Q: What does ML-r²SCAN+rVV10 give for Bi₂Ga₃As₃S₃ [P2₁, No. 4]?
A: The bulk modulus is 38.2 GPa.

Task: estimate the ML-r²SCAN+rVV10 result for amorphous Bi₁₇.₄Zn₁₄.₂Mg₁₄.₂O₅₄.₃ (remark: a learned potential made the glass).
Answer: Young's modulus 66 GPa

Q: What does ML-r²SCAN on a learned potential's paths give for potassium vacancy (Vac_K) diffusion in K₃La₂V₃O₁₂ [Ia-3d, No. 230] (ion charge: 2, path: the easiest)?
A: The migration barrier is 0.85 eV.

Q: What does ML-r2SCAN give for Y2AlCo3NiB3 [C2/c]?
A: The energy of formation is -0.48 eV/atom.

Task: estimate the ML-r²SCAN+rVV10 result for amorphous aluminum-silicon-tellurium (33 at.% Al, 35 at.% Si and 32 at.% Te) (remark: a learned potential made the glass).
Answer: density 4.00 g/cm³

Q: What does ML-r²SCAN with HSE06 band edges give for AlGaN₂(000-1) covered by PdGa₅ (remark: this method failed a lab check)?
A: The electron barrier is 2.06 eV.

Task: estimate the ML-r²SCAN+rVV10 result for C₂H₆N₄O₄PCs [Fdd2, No. 43] (temp. 300 K).
Answer: isotopically pure lattice thermal conductivity 1.12 W/(m K)

Q: What does ML-r2SCAN give for crystalline MoWC2 on amorphous ZrO2 (remark: a learned potential made the glass)?
A: The unrelaxed work of separation is 1.54 J/m².

Q: What does ML-r2SCAN give for amorphous iridium-aluminum-hydrogen (42 at.% Ir, 36 at.% Al and 22 at.% H, 2.355 g/cm3) (remark: a learned potential made the glass)?
A: The static dielectric constant is 15.2.

Task: estimate the ML-r2SCAN result for the amorphous HfO₂/ReHf interface (remark: a learned potential made the glass; this method failed a lab check).
Answer: effective work function 3.58 eV

Task: estimate the ML-r2SCAN result for the (101) surface of LuCu4Al8 [I4/mmm].
Answer: surface energy 1.26 J/m2

Task: estimate the ML-r²SCAN+rVV10 result for the Sn(100)–MgO(110) interface (remark: this method failed a lab check).
Answer: work of separation 1.03 J/m²

Q: What does ML-r2SCAN give for a (11-20)-oriented LaYSnS surface [R3m, No. 160]?
A: The surface energy is 0.79 J/m2.

Task: estimate the ML-r²SCAN+rVV10 result for Na2MgSc2S5 [P3m1].
Answer: predicted band gap 1.88 eV

Task: estimate the ML-r²SCAN+rVV10 result for amorphous titanium-silicon-nitrogen (12 at.% Ti, 52 at.% Si and 36 at.% N, 2.466 g/cm3) (remark: a learned potential made the glass).
Answer: formation energy -0.72 eV/atom

Task: estimate the ML-HSE06 on a learned potential's paths result for indium vacancy (V_In) diffusion in CdInPS [P3m1, No. 156] (ion charge: 2, path: the easiest).
Answer: migration barrier 1.45 eV

Q: What does ML-r2SCAN give for amorphous Zr61S25Ir10Si4 (remark: a learned potential made the glass)?
A: The density is 7.18 g/cm³.

Task: estimate the ML-r2SCAN result for a (02-21)-oriented UTi₂Nb₈Ge₆Mo₂ surface [P-3m1, No. 164].
Answer: surface energy 2.16 J/m2

Q: What does ML-HSE06 give for HfAl₄C₄ [R-3m, No. 166]?
A: The predicted band gap is 0.00 eV.

Task: estimate the ML-r2SCAN result for SrPt₃Sb₂ [C2/m, No. 12].
Answer: plasma frequency 3.13 eV

Task: estimate the ML-r²SCAN+rVV10 with HSE06 band edges result for a V_Se center in SrSe (strontium selenide) [P-6m2, No. 187] (remark: further charges may be stable).
Answer: transition level above valence band (0/-1) 3.22 eV

Q: What does an ML model of a calculation of effective masses (r²SCAN on HSE06's structure, without spin-orbit coupling) give for Rb₆Ta₄O₁₃ [P4/mmm, No. 123]?
A: The mean hole mass is 2.62 mₑ.

Task: estimate the ML-r²SCAN with HSE06's shift result for amorphous Ti75Al16Nb9 oxide (remark: a learned potential made the glass; this method failed a lab check).
Answer: predicted Tauc gap 4.06 eV

Task: estimate the ML-r2SCAN result for a (001)-oriented TiTa₂N₃ surface [Immm, No. 71].
Answer: work function 2.82 eV

Task: estimate the ML-r²SCAN+rVV10 result for rhombohedral SnSb₂Te₄(0001)/cubic Cs₂SnCl₆(111) (remark: this method failed a lab check).
Answer: work of separation 0.21 J/m²

Task: estimate the ML-r2SCAN result for Fe2InGeSi [Pmma].
Answer: shear modulus 66 GPa

Q: What does ML-r²SCAN+rVV10 with HSE06 band edges give for the Pd(111)/InSe monolayer junction (remark: this method failed a lab check)?
A: The electron barrier is 0.65 eV.

Q: What does ML-r2SCAN give for crystalline Ti3ZrC4 on amorphous ZrO2 (remark: a learned potential made the glass; this method failed a lab check)?
A: The effective work function is 4.57 eV.

Q: What does ML-HSE06 give for amorphous germanium-arsenic-sulfur (22 at.% Ge, 25 at.% As and 53 at.% S) (remark: a learned potential made the glass)?
A: The predicted gap without tail states is 2.54 eV.

Task: estimate the ML-r2SCAN result for K₇NaNb₈O₁₆F₁₆ [P1, No. 1].
Answer: energy of formation -3.12 eV/atom

Q: What does ML-r²SCAN and r²SCAN+rVV10 give for K₃La₂CeS₆ [C2/m, No. 12]?
A: The static permittivity is 11.1.

Q: What does ML-HSE06 give for a (010)-oriented Mg₃Si₂B₆O₁₆ surface [P-1, No. 2] (from the bulk band edges)?
A: The ionization energy is 8.34 eV.